Estimated by a model fitted to DFT

When an YGa2 (0001)/Li2PdO2 (001) stack is calculated with ML-predicted r2SCAN+rVV10 (remark: this method failed a lab check: work of separation), the ideal work of separation (W_sep) is 3.11 J/m².
We ran ML-predicted r2SCAN+rVV10 on a cubic TaN (100)/SrGeO3 (10-1) stack (remark: this method failed a lab check: work of separation) and found that its ideal work of separation (W_sep) is 1.07 J/m².
We ran ML-predicted r2SCAN+rVV10 on a Cu3Au (110)/CuInTe2 (110) stack (remark: this method failed a lab check: work of separation) and found that its ideal work of separation (W_sep) is 1.6 J/m².
We ran ML-predicted r2SCAN+rVV10 on a Li (100)/Gd3NbO7 (111) stack (remark: this method failed a lab check: work of separation) and found that its ideal work of separation (W_sep) is 1.71 J/m².
We ran ML-predicted r2SCAN+rVV10 on Ca(001) on Si2N2O(010) (sinoite structure) (remark: this method failed its lab check) and found that its separation work is 2.39 J/m².
We ran ML-predicted r2SCAN+rVV10 on Pm-3m TlBr(100) on Fm-3m RbF(100) and found that its ideal work of separation (W_sep) is 0.26 J/m².
When an InGaAs2 (001) [zincblende (100)]/CuBr (110) stack is calculated with ML-predicted r2SCAN+rVV10, the ideal work of separation (W_sep) is 0.54 J/m².
We ran ML-predicted r2SCAN+rVV10 on a RbAlF4 (001)/SiO2 (100) [P41212] stack and found that its ideal work of separation (W_sep) is 0.4 J/m².
We ran ML-predicted r2SCAN+rVV10 on Ama2 Sr2SnS4(100) on R-3m RbHoO2(10-14) and found that its ideal work of separation (W_sep) is 0.66 J/m².
We ran ML-predicted r2SCAN+rVV10 on an Al (100)/AuZn (100) stack and found that its ideal work of separation (W_sep) is 2.46 J/m².
We ran ML-predicted r2SCAN+rVV10 on Mo (110) on top of B-ended CuAl2-structured W2B (001) (remark: this method has passed no lab check, and failed one on pairs that react) and found that its separation work is 5.4 J/m².
We ran ML-predicted r2SCAN+rVV10 on a Pa (110)/Hf3AlN (001) stack and found that its ideal work of separation (W_sep) is 3.69 J/m².
When a ScB2 (10-11)/TiRu (110) stack is calculated with ML-predicted r2SCAN+rVV10, the ideal work of separation (W_sep) is 4.46 J/m².
When a Ta2C (01-11)/YP (100) stack is calculated with ML-predicted r2SCAN+rVV10, the ideal work of separation (W_sep) is 1.97 J/m².
When a ZrW2 (110)/K3Bi (0001) stack is calculated with ML-predicted r2SCAN+rVV10 (remark: this method failed a lab check: work of separation), the ideal work of separation (W_sep) is 1.19 J/m².
When a Cu3NbS4 (110)/IrSb3 (110) stack is calculated with ML-predicted r2SCAN+rVV10, the ideal work of separation (W_sep) is 1.15 J/m².